# Machine-learning estimates for real and hypothetical materials (not simulated directly)

Calculations on Ni3Ge/Ga2AsP(001) with ML-DFT (r2SCAN) yield an interface energy of 1.0 J/m².

Calculations on an orthorhombic Mo2C(101)/body-centered cubic Na(110) stack, lattice match 2 with ML-r2SCAN+rVV10 (remark: this method failed a lab check) yield a work of separation of 1.5 J/m².

Calculations on amorphous Te67In22Ge11 oxide with ML-r2SCAN+rVV10 (remark: a learned potential made the glass) yield a Young's modulus of 51 GPa.

With ML-r2SCAN+rVV10 with HSE06 band edges, we obtain for a tetragonal MoSi2(101)/hexagonal MoTe2(0001) stack (remark: this method failed a lab check) an electron barrier of 0.5 eV.

With ML-r2SCAN with HSE06 band edges, we obtain for a vacant Sn site in Sn5(BF4)F9 (No. 14) (in the growth that favours it most) (remark: further charges may be stable) a formation energy with Fermi level in mid gap of 0.6 eV.

Calculations on a cubic CoSi(110)/trigonal Tm2O2S(01-11) stack with ML-r2SCAN+rVV10 (remark: this method failed a lab check) yield a work of separation of 1.0 J/m².

Calculations on a largely disordered LuTi/a-ZrO2 stack with ML-DFT (r2SCAN) (remark: a learned potential made the glass; this method failed a lab check) yield an effective work function of 3.5 eV.

Calculations on Pd2Ga/GaAs(110) with ML-r2SCAN with HSE06 band edges (remark: this method failed a lab check) yield an electron barrier of 0.7 eV.

With ML-r2SCAN with HSE06 band edges, we obtain for Pt7Cu on InP(001) (remark: this method failed a lab check) an electron barrier of 0.4 eV.

Calculations on a hexagonal LiPd(10-11)/cubic CaS(100) stack with ML-r2SCAN+rVV10 with HSE06 band edges (remark: this method failed a lab check) yield an electron barrier of 0.7 eV.

With ML-DFT (r2SCAN), we obtain for YScGe (No. 62) a formation energy of -0.8 eV per atom.

With ML-r2SCAN+rVV10, we obtain for Cs6Nb5ReOCl2F32 (10-1) (No. 1) a surface energy of 0.2 J/m².

Calculations on Sc4Nb2Ga3C3 (No. 15) with ML-r2SCAN, from the Fermi surface yield a mean plasma frequency of 2.7 eV.

With ML-DFT (r2SCAN), we obtain for MgAlIn4 (No. 51) a plasma frequency of 7.1 eV.

With an ML model of the study of a defect (r2SCAN, against HSE06's band edges), we obtain for Ca on In's site in In6MoO12 (R-3) (remark: further charges may be stable) a defect's formation energy in mid-gap, under the growth that favours it of 1.6 eV.

Calculations on the Au_Ca + Ca_Au antisite pair in CaAu (No. 62) (charge: 0) with ML-DFT (r2SCAN) yield an energy to exchange two nearby atoms of 2.8 eV.

Calculations on CrTa3C3 (001) (No. 51) with ML-RPBE yield an adsorption energy of O by RPBE of -0.4 eV.

With ML-DFT (r2SCAN), we obtain for LaSi on AlN(10-10) an interface energy of 1.6 J/m².

With ML-DFT (r2SCAN), we obtain for Y2V2Pd3Au5 (No. 10) a plasma frequency of 2.5 eV.

Calculations on MgZnNiSi3O9 (No. 62) with ML-r2SCAN+U and HSE06 yield an electronic permittivity of 2.7.

Calculations on LiPaV3Pb2S8 (No. 36) with ML-HSE06+D3 yield an estimated band gap of 1.2 eV.

Calculations on In0.3125Al0.6875Sb/In0.25Al0.4375Ga0.3125As0.0625Sb0.9375 on In0.3125Al0.6875Sb(001) with ML-HSE06 with spin–orbit coupling (remark: this method failed a lab check) yield a hole barrier from the first layer into the second of -0.1 eV.

Calculations on Sc2TiO5 (No. 62) with ML-DFT (r2SCAN) yield a mean linear thermal expansion at 300 K of 8 ppm/K.

With ML-DFT (r2SCAN), we obtain for amorphous W30S70 (remark: a learned potential made the glass) a static dielectric constant of 11.

Calculations on In2Nb2O7 (001) (No. 1) with an ML model of the study of adsorption in HSE06 (starting from r2SCAN's structures) yield an adsorption energy of CO by HSE06 of -0.3 eV.

Calculations on monolayer SnS2 on W(100) with ML-r2SCAN+rVV10 yield a unrelaxed work of separation of 8.0 J/m².

Calculations on W5Si3/CdSe(000-1) with ML-DFT (r2SCAN) yield an interface energy of 1.5 J/m².

Calculations on 1L SnSe on a W(111) electrode with ML-r2SCAN+rVV10 with HSE06 band edges (remark: this method failed a lab check) yield an electron barrier of 0.7 eV.

Calculations on LaLuO3/SrZr0.25Sn0.75O3, strained to KNbO3 (001) with an ML model of a dielectric-dependent hybrid with spin–orbit coupling (remark: this method failed a lab check) yield a hole barrier from the first layer into the second of 1.2 eV.

With ML-DFT (r2SCAN), we obtain for the Cd_Si + Si_Cd antisite pair in CdSiAsP (No. 9) (charge: 0) an energy to exchange two nearby atoms of 1.8 eV.

Calculations on CdIn2S4 (2L) with ML-r2SCAN+rVV10 (remark: this method failed a lab check) yield a work of separation of 0.43 J/m².

Calculations on ordered Sr0.6Ca0.4O (No. 71) with ML-hybrid DFT (HSE06) yield an estimated band gap of 4.8 eV.